Surrogate-model predictions

estimated HSE06 gives a complex of germanium incorporated on the gallium sublattice and phosphorus incorporated on the gallium sublattice in wurtzite GaN (P63mc, No. 186) (remark: shallow levels aren't counted) a transition level above valence band (+3/+1) of 2.41 eV.

ML-HSE06 gives a complex of antimony incorporated on the zirconium sublattice and strontium incorporated on the zirconium sublattice in monoclinic ZrO2 (P21/c, No. 14) a binding energy (positive if they attract) (Sb_Zr(+1) + Sr_Zr(0) + h⁺ → Sb_Zr–Sr_Zr(+2)) of 0.61 eV.

ML-estimated HSE06 predicts that interstitial carbon (C(i)) diffusion in orthorhombic Si2N2O (charge state 0) has a migration barrier of 2.11 eV.

ML-predicted HSE06 gives Cl on O's site next to In on Zn's site in wurtzite ZnO (P63mc) a binding energy (positive if they attract) (Cl_O(+1) + In_Zn(+1) → Cl_O–In_Zn(+2)) of -0.79 eV.

ML-estimated HSE06 gives a complex of iron incorporated on the aluminum sublattice and zinc incorporated on the aluminum sublattice in 2H-AlN a binding energy (positive if they attract) (Fe_Al(+1) + Zn_Al(0) → Fe_Al–Zn_Al(+1)) of 0.16 eV.

ML-predicted HSE06 predicts that a complex of an aluminum vacancy defect and carbon at an interstitial site in theta-Al2O3 (C2/m, No. 12) (remark: shallow levels aren't counted) has a transition level above valence band (-3/-5) of 6.35 eV.

surrogate r²SCAN gives vacancy-assisted diffusion of substitutional iron on zinc sites in zincblende ZnTe (charge state -1) a migration barrier of 1.26 eV.

ML-predicted HSE06 predicts that vacancy-assisted diffusion of substitutional rhenium on tin sites in rutile SnO2 (charge state -1) has a migration barrier of 3.87 eV.

ML-estimated HSE06 predicts that a complex of carbon incorporated on the oxygen sublattice and copper incorporated on the silicon sublattice in α-quartz SiO2 (P3221, No. 154) has a binding energy (positive if they attract) (C_O(0) + Cu_Si(-1) → C_O–Cu_Si(-1)) of 4.58 eV.

ML-estimated r²SCAN gives interstitial hafnium (Hf(i)) diffusion in wurtzite BeO (charge state +2) a migration barrier of 1.62 eV.

ML-HSE06 predicts that Ca on Hf's site next to La on Zr's site in HfZrO4 (Pc) (an ordered alloy) has a binding energy (positive if they attract) (Fermi level at the host's own trapped hole's level) of 0.72 eV.

ML-predicted HSE06 predicts that a complex of carbon incorporated on the oxygen sublattice and vanadium at an interstitial site in monoclinic Ga2O3 (remark: shallow levels aren't counted) has a transition level above valence band (+6/+5) of 1.5 eV.

estimated HSE06 gives a complex of zirconium incorporated on the germanium sublattice and fluorine at an interstitial site in alpha-quartz GeO2 (P3121, No. 152) (remark: shallow levels aren't counted) a transition level below conduction band (+1/0) of 4.58 eV.

surrogate HSE06 predicts that S on O's site next to a vacancy of In in bixbyite In2O3 (Ia-3) has a binding energy (positive if they attract) (between neutral defects) of 3.33 eV.

surrogate HSE06 gives a complex of carbon incorporated on the nitrogen sublattice and lutetium incorporated on the silicon sublattice in β-Si3N4 (P63/m, No. 176) (remark: shallow levels aren't counted) a transition level above valence band (+1/0) of 0.73 eV.

ML-estimated HSE06 gives a complex of a substitutional gold dopant and a substitutional oxygen dopant in diamond cubic Si (Fd-3m, No. 227) a binding energy (positive if they attract) (Fermi level at the conduction band's bottom) of 1.94 eV.